ML-r2SCAN+U shifted to the HSE06 gap gives V2MnAg2RaO8 (#147) a refractive index perpendicular to the c axis at 589 nm of 2.21.
ML-r2SCAN+U+rVV10 shifted to the HSE06 gap predicts that NiTlLiF6 (#102) has a refractive index perpendicular to the c axis at 589 nm of 1.63.
ML-r2SCAN+rVV10 shifted to the HSE06 gap predicts that ScKTe2 (#166) has a refractive index perpendicular to the c axis at 589 nm of 3.38.
ML-r2SCAN+U shifted to the HSE06 gap gives SrNiTeC6 (P312) a refractive index perpendicular to the c axis at 589 nm of 3.07.
ML-r2SCAN shifted to the HSE06 gap gives ZrGa2Ca3O8 (#164) a refractive index perpendicular to the c axis at 589 nm of 1.85.
ML-r2SCAN+U shifted to the HSE06 gap gives RbCoAsSe4 (R-3) a refractive index perpendicular to the c axis at 589 nm of 3.70.
ML-r2SCAN shifted to the HSE06 gap with spin–orbit coupling gives Rb2Te9Pb2WS2 (#187) a refractive index perpendicular to the c axis at 589 nm of 3.94.
ML-r2SCAN shifted to the HSE06 gap gives CuCaTeF (#129) a refractive index perpendicular to the c axis at 589 nm of 2.81.
ML-r2SCAN+rVV10 shifted to the HSE06 gap gives KNaB2Cl8 (R-3) a refractive index perpendicular to the c axis at 589 nm of 1.68.
ML-r2SCAN+rVV10 shifted to the HSE06 gap gives Ta3SIBr6 (#156) a refractive index perpendicular to the c axis at 589 nm of 2.42.
ML-r2SCAN+rVV10 shifted to the HSE06 gap predicts that Cs2HgS2 (P4/n) has a refractive index perpendicular to the c axis at 589 nm of 1.95.
ML-r2SCAN shifted to the HSE06 gap predicts that STO (SrTiO3) (#160) has a refractive index perpendicular to the c axis at 589 nm of 2.28.
ML-r2SCAN shifted to the HSE06 gap gives V2DyK3O8 (#164) a refractive index perpendicular to the c axis at 589 nm of 1.85.
ML-r2SCAN+rVV10 shifted to the HSE06 gap gives BaPd2S3 (P-3m1) a refractive index perpendicular to the c axis at 589 nm of 3.73.
ML-r2SCAN+rVV10 shifted to the HSE06 gap predicts that Li2SrSnTe4 (I-42m) has a refractive index perpendicular to the c axis at 589 nm of 3.14.
ML-r2SCAN+rVV10 shifted to the HSE06 gap gives K2TlVSe4 (I-42m) a refractive index perpendicular to the c axis at 589 nm of 3.12.
ML-r2SCAN shifted to the HSE06 gap predicts that silver aluminium sulfide (AgAlS2) (#122) has a refractive index perpendicular to the c axis at 589 nm of 2.39.
ML-r2SCAN+rVV10 shifted to the HSE06 gap predicts that KSmS2 (R-3m) has a refractive index perpendicular to the c axis at 589 nm of 2.32.
ML-r2SCAN+rVV10 shifted to the HSE06 gap predicts that Cs4Os2OCl10 (I4/mmm) has a refractive index perpendicular to the c axis at 589 nm of 2.19.
ML-r2SCAN shifted to the HSE06 gap predicts that ThBeN2 (#166) has a refractive index perpendicular to the c axis at 589 nm of 2.57.
ML-r2SCAN shifted to the HSE06 gap predicts that zinc hexafluorostannate (ZnSnF6) (#163) has a refractive index perpendicular to the c axis at 589 nm of 1.49.
ML-r2SCAN shifted to the HSE06 gap gives ScLu4Ba4HO11 (#154) a refractive index perpendicular to the c axis at 589 nm of 1.99.
ML-r2SCAN shifted to the HSE06 gap gives cesium cadmium nitrite (CsCd(NO2)3) (#146) a refractive index perpendicular to the c axis at 589 nm of 1.74.
ML-r2SCAN shifted to the HSE06 gap with spin–orbit coupling gives Bi2AgCu2Cs3 (#166) a refractive index perpendicular to the c axis at 589 nm of 3.73.
ML-r2SCAN+U shifted to the HSE06 gap predicts that Cs2Mg2Mn3Zn3I12F6 (P312) has a refractive index perpendicular to the c axis at 589 nm of 1.93.
ML-r2SCAN+rVV10 shifted to the HSE06 gap gives SiH (#164) a refractive index perpendicular to the c axis at 589 nm of 2.83.
ML-r2SCAN shifted to the HSE06 gap gives Nb9SbO25 (#82) a refractive index perpendicular to the c axis at 589 nm of 2.26.
ML-r2SCAN shifted to the HSE06 gap predicts that CaGeIrO6 (#163) has a refractive index perpendicular to the c axis at 589 nm of 3.58.
ML-r2SCAN+rVV10 shifted to the HSE06 gap predicts that Bi2Te2S (#160) has a refractive index perpendicular to the c axis at 589 nm of 6.32.
ML-r2SCAN shifted to the HSE06 gap gives Ag5YF8 (#119) a refractive index perpendicular to the c axis at 589 nm of 1.77.
ML-r2SCAN shifted to the HSE06 gap predicts that Co2Mg9N8 (#176) has a refractive index perpendicular to the c axis at 589 nm of 2.81.
ML-r2SCAN+rVV10 shifted to the HSE06 gap gives Cd9K2Te7Se4 (#189) a refractive index perpendicular to the c axis at 589 nm of 2.92.